# Surrogate-model predictions

cubic VN(100) with a cubic SrTiO3(100) overlayer by ML-r2SCAN+rVV10 (remark: this method failed a lab check) => separation work 2.0 J m-2
trigonal BaSb2O6(10-11) with a rocksaline MgMoN2(0001) overlayer by ML-r2SCAN+rVV10 (remark: this method failed a lab check) => separation work 2.7 J m-2
rhombohedral Th3N4(0001) with a hexagonal PtSb(10-11) overlayer by ML-r2SCAN+rVV10 (remark: this method failed a lab check) => separation work 1.5 J m-2
tetragonal Nb3Si2(100) with a cubic NbN(100) overlayer by ML-r2SCAN+rVV10 (remark: this method failed a lab check) => separation work 2.8 J m-2
Fm-3m Rb2O(111) on C2/c BiVO4(010) by ML-r2SCAN+rVV10 (remark: this method failed a lab check) => separation work 0.6 J m-2
I4/mmm Na4OI2(001) on Cmc21 Si2N2O(100) by ML-r2SCAN+rVV10 (remark: this method failed a lab check) => separation work 0.9 J m-2
orthorhombic Y3TaO7(100) with a tetragonal MgF2(100) overlayer by ML-r2SCAN+rVV10 (remark: this method failed a lab check) => separation work 1.0 J m-2
CrB-type NiB(010) with an orthorhombic LaYO3(100) overlayer, coincidence cell 4 by ML-r2SCAN+rVV10 (remark: this method failed a lab check) => separation work 1.4 J m-2
zircon-type HfSiO4(110) with a rhombohedral NaScO2(0001) overlayer by ML-r2SCAN+rVV10 (remark: this method failed a lab check) => separation work 0.4 J m-2
Pm-3m Sr3SnO(100) on P63/mcm Zr5Ge3(0001) by ML-r2SCAN+rVV10 (remark: this method failed a lab check) => separation work 2.1 J m-2
cubic RbCaF3(100) with a fcc Au(100) overlayer, coincidence cell 2 by ML-r2SCAN+rVV10 (remark: this method failed a lab check) => separation work 0.5 J m-2
trigonal La2O2S(0001) with an α-Al(111) overlayer by ML-r2SCAN+rVV10 (remark: this method failed a lab check) => separation work 0.9 J m-2
P21/c Ca3WO6(001) on Pnma GeS(100) by ML-r2SCAN+rVV10 (remark: this method failed a lab check) => separation work 0.8 J m-2
P42/mnm CoF2(110) on Amm2 Ac4O4Se3(100) by ML-r2SCAN+rVV10 (remark: this method failed a lab check) => separation work 1.0 J m-2
hexagonal BaAgSb(10-12) with a tetragonal Ta2B(001) overlayer, coincidence cell 2 by ML-r2SCAN+rVV10 (remark: this method failed a lab check) => separation work 2.2 J m-2
Im-3m Li(100) on Pnnm OsP2(101) by ML-r2SCAN+rVV10 (remark: this method failed a lab check) => separation work 2.5 J m-2
orthorhombic FeSe2(101) with a tetragonal LiOH(001) overlayer by ML-r2SCAN+rVV10 (remark: this method failed a lab check) => separation work 0.2 J m-2
spinel MgSc2S4(110) with a tetragonal Nb5Si3(110) overlayer by ML-r2SCAN+rVV10 (remark: this method failed a lab check) => separation work 1.8 J m-2
cubic KMgF3(100) with a trigonal SiTe2(10-10) overlayer by ML-r2SCAN+rVV10 (remark: this method failed a lab check) => separation work 0.2 J m-2
P42/nmc HfO2(101) on P-3m1 SrMg2Bi2(0001) by ML-r2SCAN+rVV10 (remark: this method failed a lab check) => separation work 0.9 J m-2
R-3m MoB2(10-14) on P21/c LaVO4(010) by ML-r2SCAN+rVV10 (remark: this method failed a lab check) => separation work 1.1 J m-2
orthorhombic Bi2S3(100) with a monoclinic Hf2Te(100) overlayer by ML-r2SCAN+rVV10 (remark: this method failed a lab check) => separation work 1.6 J m-2
Fm-3m ZrB12(100) on R-3m Bi2GeTe4(0001) by ML-r2SCAN+rVV10 (remark: this method failed a lab check) => separation work 0.8 J m-2
cubic AlP(111)B with a cubic LiZn(111) overlayer, coincidence cell 3 by ML-r2SCAN+rVV10 (remark: this method failed a lab check) => separation work 1.8 J m-2